Surrogate-model predictions for materials that may not exist (not simulated directly)

[ML-r²SCAN+U] V3O5 (space group P2/c), neutral V vacancy, V-rich: net magnetic moment change Δμ = -5.31 μB
[ML-r²SCAN] triclinic As3S3Sm2Tm2 (space group P1, No. 1): tensile modulus = 126 GPa
[ML-r²SCAN] YScGa2 (space group Fm-3m): reflectance at the dip = 54.2 %
[ML-r²SCAN shifted to the HSE06 gap] tetragonal Na9S16SbW3 (space group P-4, No. 81): RI at 589 nm (polarization ⊥ c) = 2.46